Surrogate-model predictions

compound & space group & case & theory & result \\
\hline
m-hafnium dioxide & - & lanthanum–lithium defect pair (La_Hf–Li_Hf) & ML-HSE06 & association energy for La_Hf⁻¹ + Li_Hf⁰ ⇌ (La_Hf-Li_Hf)⁻¹ (energy cost of separating the pair) 1.16 eV \\
gallium mononitride (GaN) & - & boron–silicon defect pair (B_Ga–Si_N) & ML-HSE06 & association energy for neutral pair from neutral constituents (energy cost of separating the pair) 1.26 eV \\
theta-Al2O3 & C2/m & Fe on Al's site next to Ti on Al's site & surrogate HSE06 & association energy for neutral pair from neutral constituents (energy cost of separating the pair) 0.49 eV \\
molybdenite (molybdenum(IV) sulfide) & P6₃/mmc & niobium–manganese defect pair (Nb_Mo–Mnᵢ) & ML-estimated HSE06 & association energy for Nb_Mo⁻¹ + Mnᵢ⁺² ⇌ (Nb_Mo-Mnᵢ)⁺¹ (energy cost of separating the pair) 0.98 eV \\
HfZrO4 & Pc & Lu on Zr's site next to Sb on Hf's site, an ordered alloy & surrogate HSE06 & association energy for Lu_Zr⁻¹ + Sb_Hf⁻¹ ⇌ (Lu_Zr-Sb_Hf)⁻² (energy cost of separating the pair) -0.03 eV \\
elemental silicon (Si) & - & beryllium–nickel defect pair (Be_Si–Niᵢ) & ML-estimated HSE06 & association energy for Be_Si⁻² + Niᵢ⁰ + h⁺ ⇌ (Be_Si-Niᵢ)⁻¹ (energy cost of separating the pair) 1.08 eV \\
zinc blende Si₀.₅Ge₀.₅ & F4̄3m & beryllium–vacancy defect pair (Be_Si–Vac_Ge), ordered arrangement of the alloy atoms & ML-estimated HSE06 & association energy for Be_Si⁻² + Vac_Ge⁰ + h⁺ ⇌ (Be_Si-Vac_Ge)⁻¹ (energy cost of separating the pair) 0.98 eV \\
cubic diamond (carbon) & - & cobalt–hydrogen defect pair (Coᵢ–Hᵢ) & estimated HSE06 & association energy for Coᵢ⁺¹ + Hᵢ⁰ ⇌ (Coᵢ-Hᵢ)⁺¹ (energy cost of separating the pair) 0.78 eV \\